## La3Pd5 (Cmcm)
ML-r2SCAN meta-GGA results
interband ε2 averaged over 800–2500 nm: 30.9